Properties predicted by machine learning for known or invented materials (not calculations)

HfB2 on ZnSe(001) was studied in ML-r2SCAN meta-GGA, where its interface energy equals 1.1 J/m².
the H-terminated diamond (111)/TiNi3 interface was studied in ML-r2SCAN meta-GGA, where its interface energy equals 1.3 J/m².
the Ga2AsP (001)/Pd3B interface was studied in ML-r2SCAN meta-GGA, where its interface energy equals 0.5 J/m².
Within ML-r2SCAN meta-GGA, the GaN (0001)/YAu interface is found to have an interface energy of 0.6 J/m².
Within ML-r2SCAN meta-GGA, the Ga2AsSb (110)/YZn12 interface is found to have an interface energy of 0.6 J/m².
Within ML-r2SCAN meta-GGA, the diamond (110)/GdSi interface is found to have an interface energy of 3.8 J/m².
Within ML-r2SCAN meta-GGA, the Ge (001)/MgEr interface is found to have an interface energy of -1.7 J/m².
the Ge (001)/CoGa3 interface was studied in ML-r2SCAN meta-GGA, where its interface energy equals 0.8 J/m².
the GaAs (001)/TiGe2 interface was studied in ML-r2SCAN meta-GGA, where its interface energy equals 0.9 J/m².
the Si (110)/PdSn interface, with Zr segregation was studied in ML-r2SCAN meta-GGA, where its interface energy equals 0.5 J/m².
the Cd2SeTe (110)/Rh interface was studied in ML-r2SCAN meta-GGA, where its interface energy equals 1.0 J/m².
the diamond (110)/MgEr interface was studied in ML-r2SCAN meta-GGA, where its interface energy equals 2.8 J/m².